SrMg₂Bi₂(0001) on a cubic ZrO₂(111) substrate by ML-r2SCAN+rVV10 (remark: this method failed a lab check) => work of separation (WoS) 0.7 J m-2
NaInSe₂(112̄0) on a SiO₂(001) (I4̄2d) substrate by ML-r2SCAN+rVV10 (remark: this method failed a lab check) => work of separation (WoS) 1.3 J m-2
F-43m CdS(111)A on P-3m1 Ge2Sb2Se5(0001) by ML-r2SCAN+rVV10 (remark: this method failed a lab check) => work of separation (WoS) 0.4 J m-2
Au(111) on a Ca₄Sb₂O(001) substrate by ML-r2SCAN+rVV10 (remark: this method failed a lab check) => work of separation (WoS) 1.3 J m-2
R3m Ga3PO7(11-20) on C2/m As2Te3(001) by ML-r2SCAN+rVV10 (remark: this method failed a lab check) => work of separation (WoS) 0.9 J m-2
MnIr(110) on a cubic CuI(110) substrate by ML-r2SCAN+rVV10 (remark: this method failed a lab check) => work of separation (WoS) 1.7 J m-2
Pm-3m LuPd(110) on Fm-3m TaN(100) by ML-r2SCAN+rVV10 (remark: this method failed a lab check) => work of separation (WoS) 2.3 J m-2
Bi(011̄2) on a RbCaF₃(100) substrate by ML-r2SCAN+rVV10 (remark: this method failed a lab check) => work of separation (WoS) 0.3 J m-2
La₄O₄Se₃(100) on a ZnP₂(001) substrate by ML-r2SCAN+rVV10 (remark: this method failed a lab check) => work of separation (WoS) 0.7 J m-2
RbI(100) on a trigonal Si₃N₄(101̄0) substrate by ML-r2SCAN+rVV10 (remark: this method failed a lab check) => work of separation (WoS) 0.9 J m-2
Pm-3m MgAu(110) on Fm-3m Na(100) by ML-r2SCAN+rVV10 (remark: this method failed a lab check) => work of separation (WoS) 1.0 J m-2
Rh₂P(100) on a RhSi(100) substrate, coincidence cell 4 by ML-r2SCAN+rVV10 (remark: this method failed a lab check) => work of separation (WoS) 4.3 J m-2
BaHfN₂(001) on a La₂SiO₅(010) substrate by ML-r2SCAN+rVV10 (remark: this method failed a lab check) => work of separation (WoS) 0.7 J m-2
In(110) on a WSe₂(0001) substrate by ML-r2SCAN+rVV10 (remark: this method failed a lab check) => work of separation (WoS) 0.4 J m-2
Ag(111) on a Bi₂O₂Se(112) substrate by ML-r2SCAN+rVV10 (remark: this method failed a lab check) => work of separation (WoS) 0.9 J m-2
Pb₂OClF(001) on a Ba₂ZnAs₂(010) substrate by ML-r2SCAN+rVV10 (remark: this method failed a lab check) => work of separation (WoS) 0.7 J m-2
SrTl(100) on a hexagonal Co(101̄0) substrate by ML-r2SCAN+rVV10 (remark: this method failed a lab check) => work of separation (WoS) 2.4 J m-2
P-3m1 Sc2C(01-11) on P213 CoSi(100) by ML-r2SCAN+rVV10 (remark: this method failed a lab check) => work of separation (WoS) 3.1 J m-2
BaCu₂S₂(100) on a Be(0001) substrate by ML-r2SCAN+rVV10 (remark: this method failed a lab check) => work of separation (WoS) 1.8 J m-2
I41/amd Sn(101) on Cmcm KCuO2(010) by ML-r2SCAN+rVV10 (remark: this method failed a lab check) => work of separation (WoS) 0.3 J m-2
Pm-3m LaPb3(100) on F-43m InSb(100) by ML-r2SCAN+rVV10 (remark: this method failed a lab check) => work of separation (WoS) 1.3 J m-2
PrMg₂(111) on a LaBO₃(101) substrate by ML-r2SCAN+rVV10 (remark: this method failed a lab check) => work of separation (WoS) 1.0 J m-2
Pnma TiSi(210) on Cmcm SnSe(010) by ML-r2SCAN+rVV10 (remark: this method failed a lab check) => work of separation (WoS) 0.8 J m-2
zinc-blende BN(110) on a BaMgF₄(010) substrate, coincidence cell 2 by ML-r2SCAN+rVV10 (remark: this method failed a lab check) => work of separation (WoS) 0.6 J m-2